{"compound": "bilayer SiH", "method": "ML-r2SCAN+rVV10", "remark": "this method failed a lab check", "work of separation [J/m²]": 0.16}
{"compound": "AlAs/Si1−xGex (x = 0.5625) heterostructure on a (001) Si0.25Ge0.75 substrate", "method": "ML-HSE06 + SOC", "remark": "this method failed a lab check", "electron barrier from the first layer into the second [eV]": -0.1}
{"compound": "monoclinic CsHg5I11", "space_group": "C2/m", "method": "ML-HSE06 hybrid DFT", "estimated band gap [eV]": 2.6}
{"compound": "Cs3Y(PO4)2", "space_group": "P21", "method": "ML-r2SCAN meta-GGA", "mean electron effective mass [electron masses]": 0.5}
{"compound": "melt-quenched amorphous SnInZrGaOx (Sn:In:Zr:Ga = 31:26:22:21)", "method": "ML-r2SCAN+rVV10", "remark": "a learned potential made the glass", "Young's modulus [GPa]": 122}
{"compound": "NiAl(110) on SnO(001) (litharge structure)", "method": "ML-r2SCAN+rVV10", "remark": "this method failed a lab check", "work of separation [J/m²]": 1.0}
{"compound": "CaFeHf2N4", "space_group": "Cmcm", "method": "ML-HSE06 hybrid DFT", "estimated band gap [eV]": 0.0}
{"compound": "Fe3Ge", "space_group": "P63/mmc", "system": "(0001) surface", "method": "ML-r2SCAN meta-GGA", "work function [eV]": 4.7}